# Learned estimates of DFT results (not first-principles results)

compound & symmetry & system & functional & remark & result \\
\hline
HIn5S8 & F-43m & interstitial H & ML-HSE06 & further charges may be stable & charge-state transition level (+/0) referenced to the VBM 1.25 eV \\
amorphous SiO2/HfO2 with an oxide layer of Ra, at 3.6×10¹⁴ cations/cm² & - & - & ML-r2SCAN & a learned potential made the glass; this method failed a lab check; the HfO2 is largely crystalline & threshold voltage shift ΔVth -1.120 V \\